At the ML-r²SCAN with spin–orbit coupling level, monazite-type PbCrO4 shows a valence spin splitting coefficient α of 0.0000 eV Å.

At the ML-r²SCAN with spin–orbit coupling level, ScAsS4 [P-1] shows a conduction spin splitting coefficient α of 0.0000 eV Å.